Surrogate-model predictions

surrogate r2SCAN gives Bi interstitial with charge +3 in rhombohedral YOF a migration barrier of 2.19 eV.

ML-estimated HSE06 gives Se on O's site next to interstitial Cr in rutile (TiO2) a binding energy (positive if they attract) (Se_O(0) + Cr_i(+2) → Se_O–Cr_i(+2)) of 0.21 eV.

ML-estimated HSE06 predicts that Ga on Al's site next to Li on Al's site in α-Al2O3 has a fixed-charge binding energy (q = 0) of 0.09 eV.

ML-predicted HSE06 predicts that Ta migration by the vacancy mechanism in SiC [F-43m] (3C, on C's site, paired with a vacancy of C, charge +2) has a long-range migration barrier of 6.16 eV.

surrogate HSE06 gives a vacancy of Hf next to a vacancy of Zr in Hf0.5Zr0.5O2 in hafnia's polar orthorhombic form, with Hf and Zr in alternate (001) planes an association energy for v_Hf(-4) + v_Zr(-4) → v_Hf–v_Zr(-8) of -1.37 eV.

surrogate HSE06 gives Li on Al's site next to a vacancy of Al in wurtzite AlN an association energy for Li_Al(-2) + v_Al(-2) → Li_Al–v_Al(-4) of -1.43 eV.

estimated r2SCAN gives the +2 state of the interstitial Ru atom in BN (hexagonal) a migration energy of 0.7 eV.

estimated HSE06 gives chlorine in place of one arsenic atom paired with an extra, interstitial carbon atom in zinc-blende GaAs (remark: shallow levels aren't counted) a 0/-1 transition level relative to the CBM (downward) of 0.04 eV.

ML-estimated HSE06 gives the nearest-neighbour pair of the Cu interstitial and substitutional F on the O site in rutile SnO2 a binding energy (positive if they attract) (Fermi level at the conduction band's bottom) of -0.11 eV.

ML-HSE06 predicts that a C_i interstitial beside substitutional Zn on the Cu sublattice in cuprite Cu2O has an energy released by the reaction Zn_Cu(+1) + C_i(-1) → Zn_Cu–C_i(0) of 1.31 eV.

ML-predicted r2SCAN gives interstitially diffusing Cd carrying total charge 0 in silicon an energy barrier for diffusion (excluding formation) of 0.85 eV.

estimated HSE06 gives Ba on Zr's site next to Cu on Zr's site in monoclinic ZrO2 a E_B (neutral) of 1.76 eV.

ML-estimated HSE06 predicts that the Se_O-Ti_Mg pair in B1 MgO (remark: shallow levels aren't counted) has a transition level above valence band (+2/+1) of 3.17 eV.

estimated HSE06 gives P occupying one In site next to a single Si atom replacing O in bixbyite In2O3 [Ia-3] (remark: shallow levels aren't counted) a ε(+4/+2) − E_V of 1.71 eV.

ML-predicted HSE06 gives Fe substituting for Si paired with a V_Si vacancy in orthorhombic Si2N2O a fixed-charge binding energy for Fe_Si(-1) + v_Si(-3) → Fe_Si–v_Si(-4) of -0.91 eV.

surrogate r2SCAN predicts that vacancy-mediated Mn diffusion in TiSi2 [Fddd] (C54, on Si's site, paired with a vacancy of Si) has a rate-limiting migration barrier of 1.27 eV.

ML-predicted HSE06 predicts that Zn on Be's site next to interstitial K in wurtzite BeO has a binding energy of the pair in charge state -3 of 0.66 eV.

ML-predicted HSE06 gives Sr at a Zn site paired with a Ta atom occupying a Zn site in wurtzite ZnO an equilibrium binding energy at the conduction band's bottom of 0.09 eV.

ML-HSE06 gives a nearest-neighbor pair of a Ni interstitial and interstitial Co in m-HfO2 a charge-conserving binding energy for Co_i(-1) + Ni_i(-1) → Co_i–Ni_i(-2) of 0.46 eV.

ML-estimated HSE06 gives the nearest-neighbour configuration of an interstitial K atom and the S-on-As substitution in CuAu-I ordered InGaAs2 [P-4m2] (an ordered alloy) a stabilization energy of the pair in S_As(+1) + K_i(+1) + 2 e⁻ → S_As–K_i(0) of -0.23 eV.

ML-predicted HSE06 gives Li substituting for B beside C at an As site in zinc-blende BAs a binding energy for all-neutral constituents of 1.23 eV.

ML-HSE06 gives the nearest-neighbour configuration of N at a site normally held by C and Zn substituting for C in diamond an energy lowering upon pairing, N_C(+1) + Zn_C(-2) → N_C–Zn_C(-1) of 4.52 eV.

ML-predicted r2SCAN predicts that interstitial Nb in the 0 charge state in Ge (diamond-cubic) has a migration enthalpy of 1.6 eV.

ML-estimated r2SCAN gives Ti atom at an interstitial site in charge state +4 in zinc-blende ZnTe a migration barrier of 1.59 eV.

ML-HSE06 predicts that the Sn-on-Zn substitution next to the Si_In substitutional defect in InGaZnO4 [P2/m] (an ordered alloy) has a binding energy of the +1 complex of -0.06 eV.

estimated r2SCAN gives I(i) [-1] in Si3N4 [P63/m] (β-phase) a diffusion barrier of 0.1 eV.

ML-estimated HSE06 gives Y on the Ge sublattice next to P on the O sublattice in alpha-quartz GeO2 [P3121] a fixed-charge binding energy for P_O(-1) + Y_Ge(-1) → P_O–Y_Ge(-2) of -0.54 eV.

ML-r2SCAN gives Sn on Cd moving with a neighbouring V_Cd in charge state 0 in CdTe [F-43m] (zinc-blende) an energy barrier for diffusion (excluding formation) of 1.5 eV.

estimated HSE06 gives one Sr atom in place of a host Ga atom as a nearest neighbour of Li on the Ga sublattice in wurtzite GaN (remark: shallow levels aren't counted) a distance of the +1/0 level below the conduction band of 2.93 eV.

ML-predicted HSE06 predicts that a complex of Hf in place of one Ga atom and Sc at a Ga site in zinc-blende GaP has a E_B (neutral) of 0.06 eV.

surrogate HSE06 gives Ti on the Ga sublattice and Re on the Ga sublattice on neighbouring sites in beta-Ga2O3 a binding energy evaluated at the conduction band's bottom of 0.05 eV.

estimated HSE06 gives the Zr_In substitutional defect as a nearest neighbour of a single Ga atom replacing P in zinc-blende InP a binding energy at E_F = mid-gap of 0.49 eV.